Estimates for ideal, clean interfaces

{"formula": "cubic LaNi2(111) on top of NaCl-type ThGe(100)", "xc": "ML-r²SCAN+rVV10", "separation work [J/m2]": 1.9}
{"formula": "hexagonal CaIn2P2(10-10) on top of cubic NaCl(110)", "xc": "ML-r²SCAN+rVV10", "separation work [J/m2]": 0.33}
{"formula": "Pnma HfSi(001) on Pnma ZrGe(010)", "xc": "ML-r²SCAN+rVV10", "separation work [J/m2]": 2.62}
{"formula": "orthorhombic NiSi(001) on top of hexagonal Hf2S(10-12)", "xc": "ML-r²SCAN+rVV10", "separation work [J/m2]": 3.46}
{"formula": "monoclinic ZnV2O6(001) on top of cubic Si(110)", "xc": "ML-r²SCAN+rVV10", "separation work [J/m2]": 0.84}
{"formula": "Pu2C3-type Y2C3(110) on top of monoclinic ZrTe3(001)", "xc": "ML-r²SCAN+rVV10", "separation work [J/m2]": 1.83}
{"formula": "L12 NbIr3(100) on top of trigonal SrMg2As2(0001)", "xc": "ML-r²SCAN+rVV10", "remark": "this method failed a lab check: work of separation", "separation work [J/m2]": 2.51}
{"formula": "cubic SrSe(100) on top of orthorhombic BaAu2P4(001)", "xc": "ML-r²SCAN+rVV10", "separation work [J/m2]": 0.55}